Machine-learning estimates, not calculations

Formula  Functional  Remark  Work of separation [J/m2]
TmTl(100) (Pm-3m)/ZnTe(100) (F-43m) interface  estimated r2SCAN+rVV10  this method failed a lab check: work of separation  2.01
CoSi(110) (P213)/InGaSb2(112) (P-4m2) [zincblende (110)] interface  estimated r2SCAN+rVV10  this method failed a lab check: work of separation  1.53
V3B2(100) (P4/mbm)/RhTe(10-10) (P63/mmc) interface  estimated r2SCAN+rVV10  -  3.25
CuAu(110) (P4/mmm)/SnF4(001) (I4/mmm) interface  estimated r2SCAN+rVV10  this method failed a lab check: work of separation  0.49
CuSe2(101) (Pnnm)/CuAlO2(10-10) (P63/mmc) interface  estimated r2SCAN+rVV10  this method failed a lab check: work of separation  0.4
Fm-3m Au(111) on Cmcm Zr3AlN(001)  estimated r2SCAN+rVV10  -  3.26
HfSe2(0001) (P-3m1)/K2Te(111) (Fm-3m) interface  estimated r2SCAN+rVV10  -  0.24
CaMg2Sb2(0001) (P-3m1)/RbTbS2(10-11) (R-3m) interface  estimated r2SCAN+rVV10  -  0.51
NbGe2(10-11) (P6222)/CoSi2(111) (Fm-3m) interface  estimated r2SCAN+rVV10  -  2.46
FePt(001) (P4/mmm)/Ta(110) (Im-3m) interface  estimated r2SCAN+rVV10  -  6.02
LaCuO3(01-12) (R-3c)/BaI2(100) (Pnma) interface  estimated r2SCAN+rVV10  this method failed a lab check: work of separation  0.46
Pmmn RuB2(001) on Fm-3m Pt(111)  estimated r2SCAN+rVV10  -  4.81
Cu15Si4(100) (I-43d)/Zn(0001) (P63/mmc) interface  estimated r2SCAN+rVV10  -  2.2
ZrMo2(100) (Fd-3m)/Cu3Ge(001) (Pmmn) interface  estimated r2SCAN+rVV10  -  3.42
CrB(021) (Cmcm)/V2AlC(0001) (P63/mmc) interface  estimated r2SCAN+rVV10  -  6.88
Fd-3m LiGa(110) on Fddd RuGa2(010)  estimated r2SCAN+rVV10  this method failed a lab check: work of separation  2.12
R-3m As(0001) on P213 PdGa(100)  estimated r2SCAN+rVV10  -  0.91
Li(111) (Im-3m)/CoGa(110) (Pm-3m) interface  estimated r2SCAN+rVV10  -  1.99
Sr2In2O5(100) (Ima2)/AlAs(110) (F-43m) interface  estimated r2SCAN+rVV10  -  2.51
SrZrO3(001) (Pnma)/AgGaS2(101) (I-42d) interface  estimated r2SCAN+rVV10  -  1.28
tungsten carbide-type TaN(10−10) covered by Li(110)  estimated r2SCAN+rVV10  this method has passed no lab check, and failed one on pairs that react  2.1
TaC(100) (Fm-3m)/BaMg2P2(0001) (P-3m1) interface  estimated r2SCAN+rVV10  this method failed a lab check: work of separation  0.96
NiSi(001) (Pnma)/Co2MnGe(111) (Fm-3m) interface  estimated r2SCAN+rVV10  -  4.26
Cu(111) (Fm-3m)/BiVO4(110) (C2/c) interface  estimated r2SCAN+rVV10  this method failed a lab check: work of separation  0.86
I4/mmm TiAl3(112) on Pm-3m HfIr3(100)  estimated r2SCAN+rVV10  -  5.5
MoS2(0001) (R3m)/AgAlS2(110) (I-42d) interface  estimated r2SCAN+rVV10  -  0.24
TbAs(100) (Fm-3m)/InAs(110) (F-43m) interface  estimated r2SCAN+rVV10  this method failed a lab check: work of separation  0.78
Cr5B3(001) (I4/mcm)/NaTmS2(10-14) (R-3m) interface  estimated r2SCAN+rVV10  this method failed a lab check: work of separation  2.37
YB2(10-11) (P6/mmm)/PbS(110) (Fm-3m) interface  estimated r2SCAN+rVV10  this method failed a lab check: work of separation  1.66
Fm-3m Pd(100) on Ccce AuSn4(001)  estimated r2SCAN+rVV10  -  3.32
Pbam Y4C5(110) on Immm K2PtS2(001)  estimated r2SCAN+rVV10  this method failed a lab check: work of separation  0.97
Pt2B(0001) (P63/mmc)/ZrTe(10-11) (P-6m2) interface  estimated r2SCAN+rVV10  -  3.17